# Properties predicted by machine learning for real and hypothetical materials (not calculations)

[ML-r2SCAN meta-GGA] (100) silver pyrovanadate surface (C2): surface energy = 0.45 J/m2
[ML-r²SCAN+rVV10 with HSE06 band edges] CsNb4Br11 (Pmma), selenium substitutional on bromine, optimal growth conditions for forming the defect (remark: further charges may be stable): formation energy with Fermi level in mid gap = 0.33 eV
[ML-r2SCAN meta-GGA] Sn2CoRh (P4/mmm): plasma frequency = 4.30 eV
[ML-r²SCAN+rVV10] amorphous Zn55Zr31Bi14 oxide (remark: a learned potential made the glass): formation energy = -2.32 eV/atom
[ML-r²SCAN+U] NiCo2SnS6 (P1) (remark: without LO-TO splitting): top optical phonon = 380 cm-1
[ML-r²SCAN with HSE06's shift] a-Te0.83Ga0.12S0.05 (remark: a learned potential made the glass; this method failed a lab check): predicted Tauc gap = 0.58 eV
[ML-HSE06 hybrid DFT] Nd2Ta2O7Br2 (P-1): electronic permittivity = 4.34
[ML-r2SCAN meta-GGA] Ba2Nd2O5 (P21/c): electronic permittivity = 4.11
[ML-r²SCAN+rVV10] BaSnAs2 (I-42d), temperature: 300: mean lattice thermal conductivity with one isotope of each element at 300 K by the Boltzmann equation in r2SCAN = 0.68 W/(m K)
[ML-r²SCAN, quasi-harmonic to first order] MoReN (P6_3mc): mean linear thermal expansion at 300 K by r2SCAN = 4.9 10⁻⁶/K
[ML-r2SCAN meta-GGA] manganese (P6_3/mmc): mean linear thermal expansion at 300 K = 16.8 ppm/K
[ML-r2SCAN meta-GGA] Li18Hf2ThZr6N18 (P212121), neutral N vacancy, N-rich: defect formation energy = 4.17 eV